Q: What does ML-r2SCAN meta-GGA give for the (11-2) surface of CsLaW2O8 [C2/c]?
A: The ionization energy is 6.83 eV.

Task: estimate the ML-r2SCAN meta-GGA result for the (001) facet of tetragonal cadmium zinc nitride (CdZn$_2$N$_2$) [#141].
Answer: ionization energy 4.12 eV

Q: What does ML-r2SCAN+U give for the (010) facet of monoclinic zinc cobalt oxide (ZnCoO$_3$) [#15]?
A: The ionization energy is 6.44 eV.

Task: estimate the ML-r2SCAN meta-GGA result for the (10$\bar{1}$4) facet of rhombohedral gadolinium gallium oxide (GdGaO$_3$) [#167].
Answer: ionization energy 6.59 eV

Q: What does ML-r2SCAN meta-GGA give for the (118) surface of MgZnSe2 [P-4m2]?
A: The ionization energy is 6.21 eV.

Task: estimate the ML-r2SCAN+rVV10 result for the (201) face of tetragonal Fr4Sr3CaSb4 [P-42m].
Answer: ionization energy 2.70 eV

Task: estimate the ML-r2SCAN meta-GGA result for the (100) facet of cubic BaO$_{21}$Ru$_6$TiZr$_3$ [#221].
Answer: ionization energy 4.68 eV

Q: What does ML-r2SCAN meta-GGA give for the (11$\bar{2}$0) facet of trigonal sodium silver hydride (NaAgH$_2$) [#156]?
A: The ionization energy is 4.38 eV.